Machine-learning estimates for known or invented materials:

Compound, Symmetry, Theory, Incompressibility [GPa]
Al₄CdPd₃Ni₂, P3, ML-r2SCAN, 150
Ba2SrTiV2F14, C2/c, ML-r2SCAN+U, 57
Ti₂B₂C, P6₃/mmc, ML-r2SCAN, 259
InZn₃Sc₂Ca₃, P1̄, ML-r2SCAN, 45
Sn₃NbTi₄, P6₃/mmc, ML-r2SCAN, 121
Sn₃BeSbAs, P2₁/m, ML-r2SCAN+rVV10, 45
Ag3Y(BO3)2, P21/c, ML-r2SCAN, 94
WLaO₄, Cmc2₁, ML-r2SCAN, 143